ML-r²SCAN, quasi-harmonic to first order gives tetragonal RhScBN (P4/nmm) an α$_V$/3 at 300 K (r2SCAN) of 7 ×10⁻⁶ K⁻¹.
ML-HSE06+D3 predicts that monoclinic Sn$_3$Ir$_2$Se$_6$ (C2/m) has a formation energy of -0.4 eV per atom.
ML-r²SCAN+rVV10 gives monoclinic AuCuSiSe$_3$ (P2$_1$/c) a κ$_L$ (avg., isotopically pure, 300 K, r2SCAN-BTE) of 0.8 W/(m·K).
ML-r²SCAN+rVV10 gives melt-quenched amorphous Ge$_{41}$In$_{29}$Te$_{30}$ (remark: a learned potential made the glass) a mass density of 5.9 g/cc.
ML-HSE gives Sn-site Al (AlSn) in rhombohedral Sn$_2$Na$_3$BrF$_6$ (R$\bar{3}$c) (remark: further charges may be stable) a (0/-1) level relative to the valence band maximum of 3.4 eV.
ML-r²SCAN gives orthorhombic Zn$_2$SrSe$_3$ (Pmn2$_1$) a static dielectric constant κ of 12.
ML-r²SCAN gives orthorhombic Al$_4$CaO$_7$ (Pmn2$_1$) a formation energy of -3.2 eV per atom.
ML-r²SCAN gives monoclinic Fe$_4$GaLuCaSb$_2$O$_{13}$ (P2$_1$) (remark: without LO-TO splitting) an ω$_{max}$(Γ) of 719 1/cm.